Approximate values: calculated results with some random noise added.

If you need the valence band offset Ev(MoSe₂) − Ev(InPO₄) for the P6₃/mmc MoSe₂(0001)/Cmcm InPO₄(001) interface, approximate r2SCAN+rVV10 with HSE06 band edges gives about 0.46 eV.
The charge-state transition level (6+/4+) referenced to the VBM for C(O)-Zr(Hf) in baddeleyite-type hafnium dioxide (remark: C_O–Zr_Hf(+6) has rearranged away from the named sites; C_O–Zr_Hf(+6) may not be converged), according to approximate DFT-r2SCAN, is about 1.1 eV.
Turning to Sn on Si's site next to interstitial C in diamond cubic Si (Fd-3m), the approximate DFT-HSE06 pairing energy for neutral defects (positive means attraction) amounts to 0.28 eV.
Approximate r2SCAN+rVV10 with HSE06 band edges | P63/mmc Er(10-10) on Pnma GeS(100) (remark: this method failed a lab check: a barrier's change between two metals on one substrate; 4f levels left out) | Schottky barrier to the conduction band | 0.45 eV
The approximate DFT-r2SCAN value of the ΔE relative to the closest pair (lowest found, q = 0, d = 4.57 Å) for Mg on Ti's site next to a vacancy of O in rutile TiO2 (P42/mnm) (remark: sensitive to the host's soft mode) is 0.01 eV.
